Surrogate-model predictions

Ba3MgNb2O9(01-11) covered by Ti(10-11) | ML-r²SCAN+rVV10 (remark: this method failed a lab check: work of separation) | interface separation energy: 3.1 J/m2
BaZnO2(0001) covered by Sb2TeSe2(0001) | ML-r²SCAN+rVV10 | interface separation energy: 0.26 J/m2
Sb(0001) on B-ended AlB2(0001) (aluminium diboride structure) | ML-r²SCAN+rVV10 (remark: this method has passed no lab check, and failed one on pairs that react) | work of interfacial separation per unit area: 0.51 J/m2
CaZn2As2(10-11) covered by ZrGe(110) | ML-r²SCAN+rVV10 (remark: this method failed a lab check: work of separation) | interface separation energy: 1 J/m2